Surrogate-model predictions

When a defect pair of substitutional Sn and a Ni interstitial defect in cubic C (Fd-3m, #227) is calculated with ML-predicted HSE06, the binding energy of the complex (> 0 is attractive) for neutral pair from neutral constituents is 0.55 eV.